Machine-learning estimates, not calculations

When TiO(20-1) [C2/m] grown on ZrAl3(001) [I4/mmm] is calculated with estimated r2SCAN+rVV10, the work of separation W_sep is 2.19 J m-2.
We ran estimated r2SCAN+rVV10 on Ir(100) [Fm-3m] grown on W2C(010) [Pbcn] and found that its work of separation W_sep is 5.98 J m-2.
When Cs2PbCl6(111) [Fm-3m] grown on PbS(111) [Fm-3m] is calculated with estimated r2SCAN+rVV10, the work of separation W_sep is 0.44 J m-2.
When HfRu(100) [Pm-3m] grown on Rb2Te(111) [Fm-3m] is calculated with estimated r2SCAN+rVV10 (remark: this method failed a lab check: work of separation), the work of separation W_sep is 0.99 J m-2.
When P213 CoSi(110) on Fm-3m K2S(111) is calculated with estimated r2SCAN+rVV10 (remark: this method failed a lab check: work of separation), the work of separation W_sep is 0.58 J m-2.
When WN(10-10) [P-6m2] grown on InSb(100) [F-43m] is calculated with estimated r2SCAN+rVV10 (remark: this method failed a lab check: work of separation), the work of separation W_sep is 0.61 J m-2.
We ran estimated r2SCAN+rVV10 on Fm-3m Pt(100) on P4mm BaTiO3(110) (remark: this method failed a lab check: work of separation) and found that its work of separation W_sep is 1.42 J m-2.
We ran estimated r2SCAN+rVV10 on NdOBr(001) [P4/nmm] grown on BaZrO3(110) [Pm-3m] and found that its work of separation W_sep is 0.47 J m-2.